Q: What does an ML model of a learned potential give for amorphous As34Ge13Se53?
A: The density ρ is 4.18 g/cc.

Task: estimate the ML-HSE06 on a learned potential's paths result for cadmium vacancy (V_Cd) diffusion in cubic Cd₄O₃Au (space group #215) (ion charge: 2, path: the easiest).
Answer: migration barrier 0.52 eV

Q: What does ML-HSE06 + spin-orbit coupling give for InAs0.5625P0.4375/Hg0.0625Cd0.9375S on InP(001) (remark: this method failed a lab check)?
A: The electron barrier from InAs₀.₅₆₂₅P₀.₄₃₇₅ into Hg₀.₀₆₂₅Cd₀.₉₃₇₅S is 0.00 eV.

Task: estimate the ML-r2SCAN+rVV10 and HSE06 result for triclinic Rb₂Pr₂Mn₂Se₃S₃ (space group #2).
Answer: high-frequency dielectric constant ε∞ 4.84

Q: What does ML-DFT (r2SCAN) give for cubic Ga₁₅BiB₁₈N₃₁ (space group #229)?
A: The estimated band gap is 0.00 eV.

Q: What does ML-HSE06 on a learned potential's paths give for magnesium vacancy (V_Mg) diffusion in orthorhombic MgNi₂Fe(PO₄)₃ (space group #74) (ion charge: 2, path: the easiest)?
A: The migration barrier is 1.03 eV.

Task: estimate the ML-r2SCAN+rVV10 result for 1L GaSe/Pt₃Sn(111).
Answer: rigid work of separation 0.61 J/m^2

Q: What does ML-r2SCAN with HSE06 band edges give for a vanadium-on-thulium substitution in triclinic La₆TmB₄N₁₁ (space group #2) (remark: further charges may be stable; 4f levels left out)?
A: The (1+/0) level relative to the valence band maximum is 1.32 eV.

Task: estimate the ML-DFT (r2SCAN) result for a neutral O vacancy in Cs2Ni4O9 (space group I-42d) (O-rich).
Answer: defect formation enthalpy ΔHf 0.45 eV

Q: What does ML-DFT (r2SCAN) give for La3Cu2Sn7 (space group Cmmm)?
A: The shear modulus G is 30.5 GPa.

Task: estimate the ML-DFT (r2SCAN) result for rhombohedral CaTi₄(VO₄)₆ (space group #148).
Answer: high-frequency dielectric constant ε∞ 4.69

Q: What does ML-r2SCAN+rVV10 give for amorphous Ge39Si10Se51 (remark: a learned potential made the glass)?
A: The density ρ is 4.43 g/cc.

Task: estimate the ML-DFT (r2SCAN) result for a-Si₀.₇₁Y₀.₁₅La₀.₁₄OxNy (N/(N+O) = 0.1) (remark: a learned potential made the glass).
Answer: ΔEf -2.95 eV atom⁻¹

Q: What does ML-DFT (r2SCAN) give for tetragonal Hf₂ZrTa₄GaRu₂ (space group #123)?
A: The incompressibility is 178 GPa.

Q: What does ML-DFT (r2SCAN) give for tetragonal Ba₂Zn₃Al₄Si (space group #115)?
A: The shear modulus G is 34.9 GPa.

Task: estimate the ML-HSE06+D3 result for monoclinic MgBeGe₂N₄ (space group #7).
Answer: estimated band gap 4.56 eV